Estimates for ideal, clean interfaces

Task: estimate the ML-estimated r2SCAN+rVV10 result for cubic PbSe(110)/cubic BeS(110).
Answer: work of separation per unit area 0.35 J/m2

Q: What does ML-estimated r2SCAN+rVV10 give for trigonal NiTe2(0001)/cubic V3Si(100)?
A: The work of separation per unit area is 2.53 J/m2.

Q: What does ML-estimated r2SCAN+rVV10 give for R-3m Bi4Se3(0001) on Fd-3m TiW(100) [bcc (100)]?
A: The work of separation per unit area is 3.04 J/m2.

Q: What does ML-estimated r2SCAN+rVV10 give for monoclinic CuAl(11-2)/cubic LaP(100) (remark: this method failed a lab check: work of separation)?
A: The work of separation per unit area is 1.47 J/m2.

Task: estimate the ML-estimated r2SCAN+rVV10 result for rhombohedral Ba3As2O8(0001)/hexagonal MoSe2(0001).
Answer: work of separation per unit area 0.3 J/m2

Q: What does ML-estimated r2SCAN+rVV10 give for face-centered cubic Au(111)/cubic Mo3Si(100)?
A: The work of separation per unit area is 3.04 J/m2.

Task: estimate the ML-estimated r2SCAN+rVV10 result for P4/nmm HfSiS(001) on Ibam V6Si5(010).
Answer: work of separation per unit area 1.22 J/m2

Q: What does ML-estimated r2SCAN+rVV10 give for cubic V3Ge(110)/tetragonal Sr4As2O(001) (remark: this method failed a lab check: work of separation)?
A: The work of separation per unit area is 1.6 J/m2.

Q: What does ML-estimated r2SCAN+rVV10 give for MgF2(101) (rutile type) with a Ga(010) overlayer (remark: this method failed a lab check: a work of adhesion's change between two substrates)?
A: The interface separation energy is 0.4 J/m2.

Task: estimate the ML-estimated r2SCAN+rVV10 result for hexagonal WC(11-20)/trigonal SrGeTeO6(0001) (remark: this method failed a lab check: work of separation).
Answer: work of separation per unit area 0.97 J/m2

Task: estimate the ML-estimated r2SCAN+rVV10 result for ZnO(10−10) (wurtzite type) with a Ni(111) overlayer (remark: this method failed a lab check: a work of adhesion's change between two substrates).
Answer: interface separation energy 1.97 J/m2

Q: What does ML-estimated r2SCAN+rVV10 give for Fm-3m Ca(110) on P6222 NbGe2(10-10)?
A: The work of separation per unit area is 2.35 J/m2.

Task: estimate the ML-estimated r2SCAN+rVV10 result for Pnma PtSi(011) on P-6m2 MoP(10-11).
Answer: work of separation per unit area 2.78 J/m2

Q: What does ML-estimated r2SCAN+rVV10 give for rutile-type IrO2(110)/C49 ZrSi2(001)?
A: The work of separation per unit area is 3.56 J/m2.

Task: estimate the ML-estimated r2SCAN+rVV10 result for CrB-type TaB(010)/hexagonal Tm(0001).
Answer: work of separation per unit area 4.18 J/m2

Q: What does ML-estimated r2SCAN+rVV10 give for face-centered cubic Pd(100)/tetragonal Cu2HgSiTe4(001) (remark: this method failed a lab check: work of separation)?
A: The work of separation per unit area is 2.27 J/m2.

Task: estimate the ML-estimated r2SCAN+rVV10 result for hexagonal Mg(0001)/hexagonal TaSi2(0001).
Answer: work of separation per unit area 2.14 J/m2

Q: What does ML-estimated r2SCAN+rVV10 give for cubic Fe(111)/rhombohedral KNdTe2(0001) (remark: this method failed a lab check: work of separation)?
A: The work of separation per unit area is 0.25 J/m2.

Task: estimate the ML-estimated r2SCAN+rVV10 result for monoclinic Ni3Sn4(20-1)/hexagonal PtSb(10-11).
Answer: work of separation per unit area 2.35 J/m2

Q: What does ML-estimated r2SCAN+rVV10 give for tetragonal Ba4Sb2O(001)/cubic Si(110)?
A: The work of separation per unit area is 0.97 J/m2.

Task: estimate the ML-estimated r2SCAN+rVV10 result for tetragonal TaTe4(100)/fcc Cu(110).
Answer: work of separation per unit area 1.34 J/m2

Task: estimate the ML-estimated r2SCAN+rVV10 result for cubic antiperovskite Sr3BiN(110)/cubic GeTe(110).
Answer: work of separation per unit area 0.83 J/m2

Q: What does ML-estimated r2SCAN+rVV10 give for tetragonal CoPt(100)/B1 LiF(100) (remark: this method failed a lab check: work of separation)?
A: The work of separation per unit area is 0.81 J/m2.

Q: What does ML-estimated r2SCAN+rVV10 give for anti-ThCr2Si2-type Gd2BiO2(101)/cubic Ir(100)?
A: The work of separation per unit area is 2.73 J/m2.